Approximate values: calculated results with some random noise added.

For the shift of the electron barrier of the arsenic impurity occupying germanium site 24, surrounded by 7 Ti, in an amorphous Ti0.50(Si,Ge)0.50 film contacting Si0.5Ge0.5 (wide sample 6), approximate r2SCAN (VASP, relaxed) yields about -0.02 eV.
In this work, the transition level above valence band (0/-1) for Nb_Zr–Hf_Zr in monoclinic zirconium dioxide at the approximate DFT (r2SCAN) level is 3.91 eV.
The approximate DFT (r2SCAN) result for the free energy of segregation to grain boundaries of bismuth in rhodium at 450 K is -0.9 eV.
The electron barrier from the first layer into the second that approximate dielectric-dependent hybrid with spin–orbit coupling assigns to the β-(AlxGa1−x)2O3 (x = 0.25)/β-Al0.25In0.25Ga1.5O3 heterojunction, pseudomorphic on β-Ga2O3(010) is about -0.2 eV.
Within the approximate DFT (r2SCAN) approximation, the top of the highest hop in which the guest moves for migration of the Fe_Y–V_Y pair in bixbyite yttria (charge state -3, unpaired electrons: 5) takes the value 2.05 eV.
This section concerns Cu_i–La_Al in α-aluminum oxide, whose binding energy (positive if they attract) (Fermi level at mid-gap) in approximate hybrid DFT (HSE06) is about 0.21 eV.
Applied to Al in place of Ge or Si at the interface of Si0.75Ge0.25 on Si(110) (0.6×10¹⁴ per cm²) (remark: the alloy is an ordered stand-in), approximate DFT (r2SCAN) gives the segregation energy (from the interior of Si0.75Ge0.25) as -0.05 eV.
Based on approximate hybrid DFT (HSE06), the metastable transition level below conduction band (+2/+1) for a vacancy of F next to interstitial H in CaF2 (Fm-3m) is estimated at about 3.23 eV.
When Al on Sc's site next to N on O's site in cubic Sc2O3 (Ia-3) is treated with approximate PBE0, the transition level above valence band (0/-1) is 2.5 eV.
The approximate DFT (r2SCAN) segregation energy (from the interior of Ge) for C_Ge at the GaAs/Ge(110) heterointerface (0.73×10¹⁴ cm⁻²) is -0.30 eV.
Approximate DFT (r2SCAN) upper bound on the migration barrier (in all three dimensions) for Cl migration by the interstitial mechanism in BeO (P63mc, wurtzite, charge +1): about 2.15 eV.
[approximate hybrid DFT (HSE06)] The migration barrier (in all three dimensions) for Au migration by the interstitial mechanism in HfO2 (P21/c, monoclinic, charge +3) is about 4.0 eV.
In the case of Ni_i diffusion in wurtzite zinc(II) oxide (charge state +2, unpaired electrons: 2), the upper bound on the migration barrier (in all three dimensions) from approximate DFT (r2SCAN) is about 1.2 eV.
In the case of B on Ge's site next to interstitial O in zinc-blende SiGe (F-43m, an ordered alloy), the binding energy (positive if they attract) (between neutral defects) from approximate hybrid DFT (HSE06) is about 0.6 eV.
Property: segregation energy per defect; system: a Σ5(310) grain boundary in molybdenum with carbon replacing the host atom at the small-volume site; approximate r2SCAN (Ansatz, on a learned potential's structure, mesh ang: 32) value: about -2.67 eV.
